Surrogate-model predictions

formula & theory & remark & W_sep [J m⁻²] \\
\hline
Ni(001) on top of Li-terminated LiAlO2(101) & ML-predicted r2SCAN+rVV10 & this method failed a lab check: a work of adhesion's change between two substrates & 1 \\
Sn(100) [I41/amd] on Ta3B2(110) [P4/mbm] & ML-predicted r2SCAN+rVV10 & - & 3.3 \\